Crystal & Symmetry & System & Method & Remark & Trap level E_t − E_v (-1/0) [eV] \\
\hline
In3Se4 & C2/m, no. 12 & antisite Se on the In sublattice & ML-HSE06 hybrid DFT & further charges may be stable & 0.38 \\
CaVO3 & P21/m, no. 11 & Si at the vanadium position & ML-HSE06 hybrid DFT & further charges may be stable & 1.15 \\
CaMg(SnS3)2 & R-3, no. 148 & H at the S position & ML-r²SCAN with HSE06 band edges & further charges may be stable & 2.10 \\
Sr3Sn2Se5 & C2/m, no. 12 & antisite Se on the Sn sublattice & ML-r²SCAN with HSE06 band edges & further charges may be stable & 0.67 \\